Estimated by a model fitted to DFT

SrMoO<sub>4</sub>(001) with a Tm(10-10) overlayer; surrogate r²SCAN+rVV10 (remark: this method failed a lab check: work of separation); ideal work of separation (W<sub>sep</sub>): 2.16 J/m2
Sr(001)/LaGaO<sub>3</sub>(100) stack; surrogate r²SCAN+rVV10 (remark: this method failed a lab check: a work of adhesion's change between two substrates); separation work: 1.57 J/m2
Cs(111) with a Ni<sub>3</sub>N(0001) overlayer; surrogate r²SCAN+rVV10; ideal work of separation (W<sub>sep</sub>): 1.27 J/m2
Pmc21 ScAlN2(010) [wurtzite (10-10)] on P3121 GaPO4(10-12); surrogate r²SCAN+rVV10; ideal work of separation (W<sub>sep</sub>): 2.32 J/m2
La(111)/tetragonal zirconia-structured HfO<sub>2</sub>(001) stack; surrogate r²SCAN+rVV10 (remark: this method failed a lab check: a work of adhesion's change between two substrates); separation work: 1.83 J/m2
bcc W(110) with a Pd<sub>3</sub>Sn(100) overlayer; surrogate r²SCAN+rVV10; ideal work of separation (W<sub>sep</sub>): 4.76 J/m2
NiF<sub>2</sub>(100) with a Si<sub>2</sub>CN<sub>4</sub>(100) overlayer; surrogate r²SCAN+rVV10; ideal work of separation (W<sub>sep</sub>): 1.33 J/m2
PbS(100) with an YZn(100) overlayer; surrogate r²SCAN+rVV10 (remark: this method failed a lab check: work of separation); ideal work of separation (W<sub>sep</sub>): 2.68 J/m2
Pd(111) with a Fe<sub>2</sub>B(001) overlayer; surrogate r²SCAN+rVV10; ideal work of separation (W<sub>sep</sub>): 4.53 J/m2
CuBr(111)A with a Ti<sub>2</sub>AlC(0001) overlayer; surrogate r²SCAN+rVV10 (remark: this method failed a lab check: work of separation); ideal work of separation (W<sub>sep</sub>): 2.51 J/m2
Hf<sub>2</sub>Ge(112) with a NbIr<sub>3</sub>(110) overlayer; surrogate r²SCAN+rVV10; ideal work of separation (W<sub>sep</sub>): 5.03 J/m2
InF<sub>3</sub>(0001) with an IrO<sub>2</sub>(100) overlayer; surrogate r²SCAN+rVV10 (remark: this method failed a lab check: work of separation); ideal work of separation (W<sub>sep</sub>): 0.77 J/m2
ZrB<sub>2</sub>(11-20) with a ZrSiS(001) overlayer; surrogate r²SCAN+rVV10; ideal work of separation (W<sub>sep</sub>): 1.58 J/m2
P63/mmc Hf(10-10) on Fm-3m Au(100); surrogate r²SCAN+rVV10; ideal work of separation (W<sub>sep</sub>): 4.14 J/m2
I4/m Ti5Te4(100) on Pm-3m LuMg(110); surrogate r²SCAN+rVV10; ideal work of separation (W<sub>sep</sub>): 1.23 J/m2
InNbO<sub>4</sub>(010) with a TaB<sub>2</sub>(0001) overlayer; surrogate r²SCAN+rVV10 (remark: this method failed a lab check: work of separation); ideal work of separation (W<sub>sep</sub>): 2.73 J/m2
TiRu(110) with a LuRh<sub>2</sub>(110) overlayer; surrogate r²SCAN+rVV10; ideal work of separation (W<sub>sep</sub>): 4.71 J/m2
hexagonal CdS(0001)B with a GaGeTe(0001) overlayer; surrogate r²SCAN+rVV10; ideal work of separation (W<sub>sep</sub>): 0.35 J/m2
FeGa<sub>3</sub>(001) with a CuRhO<sub>2</sub>(01-12) overlayer; surrogate r²SCAN+rVV10; ideal work of separation (W<sub>sep</sub>): 2.1 J/m2
P6/mmm NbB2(10-11) on Fm-3m InTe(111); surrogate r²SCAN+rVV10; ideal work of separation (W<sub>sep</sub>): 1.25 J/m2
Fm-3m LaSb(100) on P21/c Pt5Se4(001); surrogate r²SCAN+rVV10; ideal work of separation (W<sub>sep</sub>): 1.41 J/m2
TiSi<sub>2</sub>(001) (Fddd) with a FeNi<sub>3</sub>(111) overlayer; surrogate r²SCAN+rVV10; ideal work of separation (W<sub>sep</sub>): 4.39 J/m2
PbO(100) with a ZnF<sub>2</sub>(100) overlayer; surrogate r²SCAN+rVV10; ideal work of separation (W<sub>sep</sub>): 0.32 J/m2
I4/mmm MoSi2(110) on P-3m1 La2O3(01-11); surrogate r²SCAN+rVV10 (remark: this method failed a lab check: work of separation); ideal work of separation (W<sub>sep</sub>): 1.25 J/m2
KYS<sub>2</sub>(10-14) with a Dy(10-10) overlayer; surrogate r²SCAN+rVV10 (remark: this method failed a lab check: work of separation); ideal work of separation (W<sub>sep</sub>): 0.94 J/m2
TaGe<sub>2</sub>(0001) with a SmRh(111) overlayer; surrogate r²SCAN+rVV10; ideal work of separation (W<sub>sep</sub>): 3.39 J/m2
CdZnTe<sub>2</sub>(100) [zincblende (110)] with a Bi<sub>2</sub>SiO<sub>5</sub>(110) overlayer; surrogate r²SCAN+rVV10; ideal work of separation (W<sub>sep</sub>): 0.36 J/m2
Fm-3m ZrB12(111) on Pm-3m TiRe(100); surrogate r²SCAN+rVV10; ideal work of separation (W<sub>sep</sub>): 6.18 J/m2
Pm-3m SrTl(100) on Fm-3m Co2MnAl(111); surrogate r²SCAN+rVV10; ideal work of separation (W<sub>sep</sub>): 2.63 J/m2
R-3m Bi(0001) on F-43m GaSb(111)A; surrogate r²SCAN+rVV10 (remark: this method failed a lab check: work of separation); ideal work of separation (W<sub>sep</sub>): 0.5 J/m2
P4/mmm PdHg(101) on P42/mnm SnO2(100); surrogate r²SCAN+rVV10 (remark: this method failed a lab check: work of separation); ideal work of separation (W<sub>sep</sub>): 0.78 J/m2
VFeSb(110) with a LaPt<sub>2</sub>(110) overlayer; surrogate r²SCAN+rVV10 (remark: this method failed a lab check: work of separation); ideal work of separation (W<sub>sep</sub>): 2.81 J/m2